{"compound": "O6 Pu1 Rh1 Sr1", "space_group": "P312, No. 149", "method": "ML-DFT (r2SCAN)", "estimated energy gap [eV]": 0.70}
{"compound": "langbeinite-type K₂Zn₂(SO₄)₃", "method": "ML-hybrid DFT (HSE06)", "remark": "without LO-TO splitting", "highest Γ-point phonon frequency [cm-1]": 1260}
{"compound": "P-6m2 InSe(0001) deposited on P4₂/mnm CoGa₃(100)", "method": "ML-r2SCAN+rVV10", "remark": "this method failed a lab check", "work of interfacial separation [J m-2]": 0.52}
{"compound": "Be4 Ga1 Y1", "space_group": "P6/mmm, No. 191", "method": "ML-DFT (r2SCAN)", "compression modulus [GPa]": 101}